These calculated values have been blurred a little, so none is exact.

Result for Zn in Pd at 900 K, approximate DFT (r2SCAN) level, strongest segregation energy: about -0.45 eV.
For monolayer PtSe2 on TiTe2, the unrelaxed W_sep at the approximate r2SCAN+rVV10 level of theory is about 0.25 J/m².
If approximate r2SCAN+rVV10 with HSE06 band edges is used for WS2 on MoTe2, the resulting CBO (WS2 − MoTe2) is about -0.01 eV.
The approximate hybrid DFT (HSE06) data give the (4+/3+) level relative to the valence band maximum for the Ca_La–N_O center in rhombohedral LAO (R-3c) as 0.7 eV.
This section concerns the Ca_Hf–Cu_i center in baddeleyite-type hafnia, whose metastable (2-/3-) level's depth below the conduction band minimum in approximate hybrid DFT (HSE06) is about 0.61 eV.
For the interface between La and AlN(10-10) (remark: this method failed its lab check), the n-type Schottky barrier height expected from approximate r2SCAN with HSE06 band edges is about 2.50 eV.
Note that the approximate DFT (r2SCAN) 3D migration barrier for interstitial P (P_i) diffusion in cubic gallium(III) arsenide (GaAs) (F-43m, zinc-blende, 1- charge state) is about 1.08 eV.
